Within ML-r2SCAN with HSE06 band edges, the Si (111)–CrSi interface, with segregated Te (remark: this method failed a lab check) is found to have an electron injection barrier of 0.29 eV.
HfRu on Si(111) was studied in ML-r2SCAN with HSE06 band edges (remark: this method failed a lab check), where its electron injection barrier equals 0.41 eV.